Machine-learning estimates, not calculations

According to ML-estimated r²SCAN+rVV10, the sodium(110)–BaO-terminated barium titanate (001) (cubic perovskite structure) interface (remark: this method failed a lab check: a work of adhesion's change between two substrates) has a separation work of 0.3 J/m^2. At the ML-estimated r²SCAN+rVV10 level, a TmMg(110) [Pm-3m]/Co$_{2}$MnGa(100) [Fm-3m] stack shows an ideal work of separation (W$_{sep}$) of 3.7 J/m^2.